ML estimates for possibly hypothetical materials (not calculations).

ML-DFT (r2SCAN) run on AgAu7In2Bi2 (space group C2/m) finished: absorptive part of the interband relative permittivity at 2 eV = 16.2
ML-r2SCAN+rVV10 run on GeSc3 (space group R-3m) finished: vibrational free energy F_vib at T = 50 K = 32.5 meV atom⁻¹
ML-r2SCAN + SOC run on CuICl3 (space group C2/m) finished: hole-band spin splitting = 0.00 meV
ML-DFT (r2SCAN) run on SrCaTi2O6 (space group Pmc2_1) finished: r2SCAN band gap without spin-orbit coupling = 2.76 eV
ML-r2SCAN+U run on Y2GaCrS6 (space group P2_1/c) finished: single-crystal elastic constant C12 = 62 GPa
ML-DFT (r2SCAN) run on Y2AgGe (space group Amm2) finished: N(E_F) = 0.434 per eV per atom
ML-DFT (r2SCAN) run on Ba7Er2Al22Rh14 (space group Cmcm) finished: ρ_0λ along the best axis = 19.0 ×10⁻¹⁶ Ω m²
ML-DFT (r2SCAN) run on MnB31N32 (space group P-43m) finished: below-gap reflectance = 0.144
ML-DFT (r2SCAN) run on V3Rh4In (space group Cmmm) finished: single-crystal elastic constant C44 = 111.5 GPa
ML-hybrid DFT (HSE06) run on SrAgBiF6 (space group P4_2nm) finished: below-gap reflectance = 0.0458
ML-DFT (r2SCAN) run on Ba2Au3In (space group Imm2) finished: absorptive part of the interband relative permittivity at 5 eV = 5.44
ML-DFT (r2SCAN) run on Mg4Al3Zn2Co3 (space group Pca21) finished: lowest plasmon excitation energy = 14.9 eV
ML-DFT (r2SCAN) run on CaHo (space group P-3m1) finished: optical reflectivity R at 633 nm = 57.3 %
ML-r2SCAN+rVV10 shifted to the HSE06 gap run on La4AsP2N (space group Cmcm) finished: lowest photon energy with direct absorption coefficient α_dir ≥ 10 μm⁻¹ = 1.45 eV
ML-hybrid DFT (HSE06) run on FeSbS2O (space group Cmc21), (110) surface, from the bulk band edges finished: E_vac − E_CBM = 4.52 eV
ML-DFT (r2SCAN) run on S9Si5 (space group P6_3/m), for T = 300 K finished: thermal diffusivity of the lattice = 2.13 mm²/s